Estimated by a model fitted to DFT

Task: estimate the surrogate HSE06 result for a vacancy on the Si sublattice neighboring C-site Hf in 4H-carborundum (P6_3mc, No. 186) (remark: shallow levels aren't counted).
Answer: transition level above valence band (+2/+1) 0.76 eV

Task: estimate the ML-HSE06 result for Ge on Ga's site next to W on Ga's site in β-Ga2O3 (C2/m) (remark: shallow levels aren't counted).
Answer: transition level above valence band (+3/+2) 2.07 eV

Task: estimate the ML-HSE06 result for Si-site Sn neighboring O-site P in alpha-quartz silicon(IV) oxide.
Answer: binding energy (positive if they attract) (between neutral defects) 1.01 eV

Task: estimate the ML-HSE06 result for C on Ga's site next to a vacancy of Ga in zinc-blende GaP (F-43m) (remark: shallow levels aren't counted).
Answer: transition level above valence band (0/-1) 0.58 eV

Task: estimate the ML-HSE06 result for interstitial Cr neighboring a vacancy on the Zr sublattice in monoclinic zirconium(IV) oxide (P2_1/c, No. 14).
Answer: binding energy (positive if they attract) (v_Zr(-4) + Cr_i(+2) → v_Zr–Cr_i(-2)) 3.99 eV

Task: estimate the ML-estimated HSE06 result for interstitial Mn neighboring interstitial Li in monoclinic hafnium(IV) oxide (P2_1/c, No. 14).
Answer: binding energy (positive if they attract) (Li_i(+1) + Mn_i(+2) → Li_i–Mn_i(+3)) -0.29 eV

Q: What does estimated HSE06 give for Al-site Ti neighboring Al-site Ba in α-aluminum(III) oxide (R-3c, No. 167)?
A: The binding energy (positive if they attract) (Ba_Al(0) + Ti_Al(+1) → Ba_Al–Ti_Al(+1)) is 0.59 eV.

Q: What does ML-predicted HSE06 give for F on As's site next to interstitial Na in cubic BAs (F-43m)?
A: The binding energy (positive if they attract) (F_As(0) + Na_i(+1) → F_As–Na_i(+1)) is 0.85 eV.

Q: What does ML-HSE06 give for O-site N neighboring O-site As in hafnon (hafnium(IV) silicate)?
A: The binding energy (positive if they attract) (As_O(0) + N_O(0) → As_O–N_O(0)) is 1.79 eV.

Q: What does ML-predicted HSE06 give for As on N's site next to a vacancy of Al in wurtzite AlN (P63mc)?
A: The binding energy (positive if they attract) (As_N(+3) + v_Al(+1) → As_N–v_Al(+4)) is 6.4 eV.

Task: estimate the ML-HSE06 result for interstitial Fe neighboring Hf-site Y in ordered Hf0.5Zr0.5O2 (Pc, No. 7) (compositionally ordered alloy) (remark: shallow levels aren't counted).
Answer: transition level above valence band (+1/0) 2.71 eV

Task: estimate the estimated HSE06 result for Ge-site Sn neighboring Ge-site Mg in zincblende Si0.5Ge0.5 (F-43m, No. 216) (compositionally ordered alloy).
Answer: binding energy (positive if they attract) (Mg_Ge(0) + Sn_Ge(0) → Mg_Ge–Sn_Ge(0)) 0.24 eV

Task: estimate the ML-estimated HSE06 result for interstitial C neighboring Y-site Zn in bixbyite yttrium sesquioxide.
Answer: binding energy (positive if they attract) (between neutral defects) 3.42 eV

Task: estimate the ML-predicted HSE06 result for substitutional Zn neighboring substitutional Zn in diamond-cubic germanium.
Answer: binding energy (positive if they attract) (Fermi level at the conduction band's bottom) -1.45 eV

Q: What does ML-predicted HSE06 give for N-site S neighboring B-site Hf in h-boron nitride (P6_3/mmc, No. 194)?
A: The binding energy (positive if they attract) (Hf_B(+1) + S_N(+1) → Hf_B–S_N(+2)) is -0.98 eV.

Task: estimate the ML-predicted HSE06 result for Ge-site La neighboring Ge-site In in hexagonal germanium(IV) oxide.
Answer: binding energy (positive if they attract) (In_Ge(-1) + La_Ge(-1) → In_Ge–La_Ge(-2)) -0.71 eV